TaRh3/ZnSe(001) metal-semiconductor junction by ML-r²SCAN → interface energy 1.2 J/m²
ZrAs/InAs(110) metal-semiconductor junction by ML-r²SCAN → interface energy 0.8 J/m²
Mg on CdS(0001) by ML-r²SCAN → interface energy -1.8 J/m²
Nb2Se/CdSe(10-10) metal-semiconductor junction by ML-r²SCAN → interface energy 0.2 J/m²
YSn3/Cd2SeTe(001) metal-semiconductor junction by ML-r²SCAN → interface energy -0.5 J/m²
ScRu/3C-SiC(110) metal-semiconductor junction by ML-r²SCAN → interface energy 1.1 J/m²
Ca on AlN(10-10) by ML-r²SCAN → interface energy 1.2 J/m²
Nb3Pb/N-terminated diamond(110) metal-semiconductor junction by ML-r²SCAN → interface energy 4.6 J/m²
YNi3/ZnO(0001) metal-semiconductor junction by ML-r²SCAN → interface energy -3.4 J/m²
Zr3Ga2/AlGaN2(0001) metal-semiconductor junction by ML-r²SCAN → interface energy -0.1 J/m²
Lu/Ga2AsP(110) metal-semiconductor junction by ML-r²SCAN → interface energy -3.1 J/m²
Hf/InAlP2(110) metal-semiconductor junction by ML-r²SCAN → interface energy -0.9 J/m²